Learned estimates of DFT results for possibly hypothetical materials:

[ML-r2SCAN with HSE06 band edges] MoNi4 contact to Si(110), with interfacial Zn (remark: this method failed a lab check): electron barrier = 0.58 eV
[ML-r2SCAN] amorphous SiO2/HfO2 with a mixed-oxide dipole layer (75% Cs, 25% Mo) (remark: a learned potential made the glass; this method failed a lab check; the HfO2 is largely crystalline): threshold shift = -1.741 V